Task: estimate the ML-r²SCAN with HSE06 band edges result for an Y(Cd) center in silver cadmium gallium sulfide AgCd2GaS4 in I-42m, No. 121 (remark: further charges may be stable).
Answer: transition level above valence band (+1/0) 2.08 eV

Q: What does ML-DFT-HSE06 give for a Fe(Sb) center in Ag3SbSe2S2 in C2, No. 5 (remark: further charges may be stable)?
A: The transition level above valence band (+1/0) is 0.01 eV.

Task: estimate the ML-DFT-HSE06 result for F on Se's site in BiSc2Se4 in P4/nnc (remark: further charges may be stable).
Answer: transition level above valence band (+1/0) 1.65 eV

Task: estimate the ML-r²SCAN with HSE06 band edges result for a H(i) center in ordered Cs0.5K4.5Ga2H11 in Cmc2_1, No. 36 (remark: further charges may be stable).
Answer: transition level above valence band (+1/0) 3.01 eV

Task: estimate the ML-DD-RSH-CAM result for Dy on Cu's site in LaCuO2 in R-3m (remark: further charges may be stable; 4f levels left out).
Answer: transition level above valence band (+1/0) 3.52 eV

Task: estimate the ML-r²SCAN with HSE06 band edges result for a Nd(Hg) center in copper mercury oxide CuHgO2 in Imma, No. 74 (remark: further charges may be stable; 4f levels left out).
Answer: transition level above valence band (+1/0) 1.74 eV

Task: estimate the ML-r²SCAN with HSE06 band edges result for a S(P) center in magnesium phosphide MgP2 in P4_32_12, No. 96 (remark: further charges may be stable).
Answer: transition level above valence band (+1/0) 1.39 eV

Task: estimate the ML-r²SCAN with HSE06 band edges result for an Ir(O) center in pectolite (NaCa2Si3O8(OH)) (remark: further charges may be stable).
Answer: transition level above valence band (+1/0) 2.60 eV

Task: estimate the ML-DFT-HSE06 result for F on S's site in Cu2HgIn2S5 in Cm (remark: further charges may be stable).
Answer: transition level above valence band (+1/0) 0.72 eV

Q: What does ML-DD-RSH-CAM give for a V(C) center in Mg3B6C8 in C222_1, No. 20 (remark: further charges may be stable)?
A: The transition level above valence band (+1/0) is 0.65 eV.

Q: What does ML-DFT-HSE06 give for a V(Ge) center in Zn2FeGe2As2P6 in P-1, No. 2 (remark: further charges may be stable)?
A: The transition level above valence band (+1/0) is 0.42 eV.

Q: What does ML-DD-RSH-CAM give for a V(As) center in Li2Al5Si3As7 in C2/c, No. 15 (remark: further charges may be stable)?
A: The transition level above valence band (+1/0) is 0.81 eV.

Task: estimate the ML-r²SCAN with HSE06 band edges result for a H(i) center in calcium titanium oxide CaTi2O5 in Pbam, No. 55 (remark: further charges may be stable).
Answer: transition level above valence band (+1/0) 3.73 eV

Q: What does ML-r²SCAN with HSE06 band edges give for a Hg(i) center in bismuth magnesium vanadium oxide BiMgVO5 in P2_1/c, No. 14 (remark: further charges may be stable)?
A: The transition level above valence band (+1/0) is 2.83 eV.

Task: estimate the ML-r²SCAN+rVV10 with HSE06 band edges result for a W(Sb) center in Sb2S6O21 in P-1, No. 2 (remark: further charges may be stable).
Answer: transition level above valence band (+1/0) 2.90 eV

Task: estimate the ML-DFT-HSE06 result for Si vacancy in Mg7Si2Sb2 in Cmm2 (remark: further charges may be stable).
Answer: transition level above valence band (+1/0) 0.59 eV

Task: estimate the ML-DFT-HSE06 result for a Pb(Gd) center in BaGd2B4O10 in P2_1/c, No. 14 (remark: further charges may be stable).
Answer: transition level above valence band (+1/0) 1.10 eV

Q: What does ML-DD-RSH-CAM give for a F(N) center in Mg6AsPN2 in I-42m, No. 121 (remark: further charges may be stable)?
A: The transition level above valence band (+1/0) is 2.20 eV.

Task: estimate the ML-r²SCAN with HSE06 band edges result for Si vacancy in Ca2SnTiSi2O10 in P-1 (remark: further charges may be stable).
Answer: transition level above valence band (+1/0) 2.06 eV

Q: What does ML-DD-RSH-CAM give for an O(i) center in Sr3(PO4)2 in R-3m, No. 166 (remark: further charges may be stable)?
A: The transition level above valence band (+1/0) is 2.54 eV.

Q: What does ML-r²SCAN with HSE06 band edges give for a S(i) center in Mg20Hg4Se3S21 in C2/c, No. 15 (remark: further charges may be stable)?
A: The transition level above valence band (+1/0) is 0.50 eV.

Task: estimate the ML-DD-RSH-CAM result for P on Cr's site in CrCoTe2O9 in P-4m2 (remark: further charges may be stable).
Answer: transition level above valence band (+1/0) 2.72 eV

Task: estimate the ML-DD-RSH-CAM result for a Ta(i) center in strontium tantalum nitride Sr2TaN3 in P2_1/c, No. 14 (remark: further charges may be stable).
Answer: transition level above valence band (+1/0) 2.75 eV

Q: What does ML-r²SCAN with HSE06 band edges give for a H(i) center in yttrium zinc tantalum nitride Y2Zn2TaN5 in Cm, No. 8 (remark: further charges may be stable)?
A: The transition level above valence band (+1/0) is 2.08 eV.

Task: estimate the ML-r²SCAN+rVV10 with HSE06 band edges result for a Bi(Li) center in LiBi2S3Cl in P2_1/m, No. 11 (remark: further charges may be stable).
Answer: transition level above valence band (+1/0) 1.90 eV

Task: estimate the ML-r²SCAN+rVV10 with HSE06 band edges result for interstitial Te in NaAlTe2 in I-42d (remark: further charges may be stable).
Answer: transition level above valence band (+1/0) 0.45 eV

Task: estimate the ML-DFT-HSE06 result for a Co(Mg) center in magnesium cadmium telluride Mg2CdTe3 in Cc, No. 9 (remark: further charges may be stable).
Answer: transition level above valence band (+1/0) 0.01 eV

Q: What does ML-DD-RSH-CAM give for a H(i) center in barium titanium oxide BaTiO3 in Pm-3m, No. 221 (remark: further charges may be stable)?
A: The transition level above valence band (+1/0) is 3.60 eV.

Task: estimate the ML-DFT-HSE06 result for a V(Te) center in Ga2GeTe3 in R3m, No. 160 (remark: further charges may be stable).
Answer: transition level above valence band (+1/0) 0.01 eV

Task: estimate the ML-DFT-HSE06 result for O vacancy in SO3 in Pnma (remark: further charges may be stable).
Answer: transition level above valence band (+1/0) 1.40 eV

Q: What does ML-r²SCAN+rVV10 with HSE06 band edges give for a F(Se) center in gallium selenide GaSe2 in P1, No. 1 (remark: further charges may be stable)?
A: The transition level above valence band (+1/0) is 0.59 eV.

Q: What does ML-DFT-HSE06 give for a Bi(Si) center in Zn3Si2O7 in P2_1, No. 4 (remark: further charges may be stable)?
A: The transition level above valence band (+1/0) is 2.25 eV.